Compound, Functional, Areal energy density of the interface [J/m^2]
Er3Si5–Ga2AsP(110) interface, ML-r²SCAN, -0.07
NbC on ZnO(0001), ML-r²SCAN, -1.58
NiBi2 on GaAs(001), ML-r²SCAN, 0.57
VRh on 4H-SiC(0001), ML-r²SCAN, 0.56
HfRh3–AlGaN2(0001) interface, ML-r²SCAN, 1.43
ErH2 on Cd2SeTe(001), ML-r²SCAN, -0.77
TiB–AlGaAs2(001) interface, ML-r²SCAN, 1.21
"ZrNi2Si2–Si(111) interface, with segregated In", ML-r²SCAN, 1.09
VP on 6H-SiC(0001), ML-r²SCAN, 1.68
HfOs–InAlP2(001) interface, ML-r²SCAN, 0.69
PdSn–GaAs(001) interface, ML-r²SCAN, 0.92
"ZrTe3–Si(001) interface, with segregated S", ML-r²SCAN, 0.47
Ti2AlC–diamond(110) interface, ML-r²SCAN, 1.44
ScCu2Ga–c-BN(110) interface, ML-r²SCAN, 2.84
Zr2Rh on AlSb(110), ML-r²SCAN, 0.12
Zn on InAlP2(001), ML-r²SCAN, 0.42
"PdTe on Si(001), with segregated Al", ML-r²SCAN, 0.36
NbNi3–diamond(110) interface, ML-r²SCAN, 3.83
MoPt2Si3–3C-SiC(001) interface, ML-r²SCAN, 1.16
CoSi2–β-Ga2O3(001) interface, ML-r²SCAN, 1.38
ZrGe–β-Ga2O3(100) interface, ML-r²SCAN, -2.39
Zn–ZnO(0001) interface, ML-r²SCAN, 0.77
NbCrN–F-terminated diamond(110) interface, ML-r²SCAN, -4.29
Cr3Ga–Si(001) interface, ML-r²SCAN, 1.35